ML-DD-r²SCANH with spin-orbit coupling predicts that rhombohedral Mg10InCuBiTe8Se6 (R3m, #160) has a predicted band gap of 0.99 eV.

ML-HSE06 predicts that C8H12Cl2N2O2 (P-1) has a predicted band gap of 4.68 eV.

ML-HSE06 gives orthorhombic CNb4Se8 (Imm2, #44) a predicted band gap of 0.00 eV.

an ML model of an optimally tuned hybrid with spin-orbit coupling predicts that cubic K3ReO4Te (P213, #198) has a predicted band gap of 4.55 eV.

ML-HSE06 gives monoclinic VSbO5 (Cc, #9) a predicted band gap of 3.50 eV.

ML-HSE06 predicts that La4Am16As15P5 (I4/m) has a predicted band gap of 0.00 eV.

ML-HSE06 gives rhombohedral BiAsTeS2 (R3m, #160) a predicted band gap of 0.94 eV.

ML-DD-r²SCANH with spin-orbit coupling gives Ca2LaSbO6 (P21/c) a predicted band gap of 6.79 eV.

ML-HSE06 predicts that tetragonal AgZn2AlS4 (I-42m, #121) has a predicted band gap of 3.10 eV.

ML-HSE06 gives C13H6Br2ClN2O3Re (P-1) a predicted band gap of 2.62 eV.

ML-HSE06 gives triclinic TeI (tellurium(I) iodide) (P-1, #2) a predicted band gap of 1.35 eV.

ML-HSE06 gives NiFe2Cl6 (Pnnm) a predicted band gap of 3.40 eV.

ML-HSE06 gives Ac2FeAlO6 (Fm-3m) a predicted band gap of 3.70 eV.

ML-HSE06 predicts that orthorhombic Tb2MgS4 (Cmc21, #36) (remark: 4f levels left out) has a predicted band gap of 2.03 eV.

ML-HSE06 predicts that cubic Ba4Mo6O19 (I23, #197) has a predicted band gap of 0.37 eV.

ML-HSE06 gives hexagonal Nb4MoTe8 (P63/mmc, #194) a predicted band gap of 0.00 eV.

ML-HSE06 gives Co16CuSi16Ag7Pd8 (P4mm) a predicted band gap of 0.00 eV.

ML-HSE06 gives rhombohedral CuGa4NbS8 (R3m, #160) a predicted band gap of 0.12 eV.

ML-HSE06 gives monoclinic RbKTiSe3 (C2/c, #15) a predicted band gap of 1.82 eV.

ML-HSE06 predicts that monoclinic Sr2InSiS (P21/m, #11) has a predicted band gap of 0.00 eV.

ML-HSE06 predicts that Li2SrSnSe4 (I-42m) has a predicted band gap of 2.55 eV.

an ML model of an optimally tuned hybrid predicts that monoclinic Ti7TeO16 (Cm, #8) has a predicted band gap of 3.46 eV.

ML-HSE06+D3 predicts that orthorhombic CaSiTeO6 (Pna21, #33) has a predicted band gap of 4.95 eV.

ML-GW (G0W0 from r²SCAN) gives orthorhombic CaMnOSe (Cmc21, #36) a predicted band gap of 3.45 eV.